Estimates for ideal, clean interfaces

At the ML-estimated r²SCAN+rVV10 level, Ba(110) on B-ended TiB2(0001) (aluminium diboride structure) (remark: this method has passed no lab check, and failed one on pairs that react) shows a work of separation of 3.19 J/m².
At the ML-estimated r²SCAN+rVV10 level, cubic SrHg(110) on perovskite CaSnO3(100) (remark: this method failed a lab check: work of separation) shows a work of separation of 2.02 J/m².
At the ML-estimated r²SCAN+rVV10 level, orthorhombic PdSi(101) on trigonal CaZn2As2(0001) (remark: this method failed a lab check: work of separation) shows a work of separation of 1.37 J/m².
At the ML-estimated r²SCAN+rVV10 level, P4/mmm NbIr(100) on P-3m1 La2O3(0001) (remark: this method failed a lab check: work of separation) shows a work of separation of 1.81 J/m².
According to ML-estimated r²SCAN+rVV10, cubic SiGe(110) on monoclinic BiO2(100) has a work of separation of 1.97 J/m².
According to ML-estimated r²SCAN+rVV10, P63/mmc V2AlC(10-10) on P63/mmc Ti2AlN(10-10) has a work of separation of 4.5 J/m².
At the ML-estimated r²SCAN+rVV10 level, C2/c ZrMo2O8(001) on Pnnm InS(100) shows a work of separation of 0.36 J/m².
According to ML-estimated r²SCAN+rVV10, tetragonal InGaSb2(100) [zincblende (110)] on tetragonal GeO2(110) has a work of separation of 0.85 J/m².